ML-DFT-r2SCAN gives non-crystalline InSiSnOx (In:Si:Sn = 41:37:22) (remark: a learned potential made the glass) a static dielectric constant of 11.
ML-DFT-r2SCAN gives amorphous Ta92Al8 oxide (remark: a learned potential made the glass) a static dielectric constant of 17.
ML-DFT-r2SCAN gives non-crystalline Al–B–H (42 at.% Al, 28 at.% B and 30 at.% H, ρ = 2.087 g/cm³) (remark: a learned potential made the glass) a static dielectric constant of 13.
ML-DFT-r2SCAN predicts that non-crystalline ZnSnAlTaOx (Zn:Sn:Al:Ta = 34:30:22:14) (remark: a learned potential made the glass) has a static dielectric constant of 14.
ML-DFT-r2SCAN predicts that non-crystalline YScHfOx (Y:Sc:Hf = 57:23:20) (remark: a learned potential made the glass) has a static dielectric constant of 19.
ML-DFT-r2SCAN gives non-crystalline HfYGeZrOx (Hf:Y:Ge:Zr = 58:26:12:4) (remark: a learned potential made the glass) a static dielectric constant of 18.
ML-DFT-r2SCAN gives amorphous Sn65Lu28S7 oxide (remark: a learned potential made the glass) a static dielectric constant of 14.
ML-DFT-r2SCAN predicts that non-crystalline La–N–H (37 at.% La, 25 at.% N and 38 at.% H, ρ = 2.060 g/cm³) (remark: a learned potential made the glass) has a static dielectric constant of 19.
ML-DFT-r2SCAN predicts that amorphous Si87Co13 oxide (remark: a learned potential made the glass) has a static dielectric constant of 4.2.
ML-DFT-r2SCAN gives non-crystalline LaBNbOx (La:B:Nb = 65:24:11) (remark: a learned potential made the glass) a static dielectric constant of 21.
ML-DFT-r2SCAN gives non-crystalline TiHfMgOx (Ti:Hf:Mg = 63:20:17) (remark: a learned potential made the glass) a static dielectric constant of 24.
ML-DFT-r2SCAN predicts that non-crystalline TaNbBaOx (Ta:Nb:Ba = 38:31:31) (remark: a learned potential made the glass) has a static dielectric constant of 16.
ML-DFT-r2SCAN gives non-crystalline SnInZrOx (Sn:In:Zr = 48:28:24) (remark: a learned potential made the glass) a static dielectric constant of 17.
ML-DFT-r2SCAN predicts that non-crystalline Si-Sc-O-N (cation ratio Si:Sc = 60:40, N/(N+O) = 0.08) (remark: a learned potential made the glass) has a static dielectric constant of 9.
ML-DFT-r2SCAN gives non-crystalline germanium silicon zinc oxide (Si/(Ge+Si+Zn) = 0.06, Zn/(Ge+Si+Zn) = 0.06) (remark: a learned potential made the glass) a static dielectric constant of 5.9.
ML-DFT-r2SCAN predicts that amorphous Al40Co31Zr29 oxynitride with 50% N (remark: a learned potential made the glass) has a static dielectric constant of 18.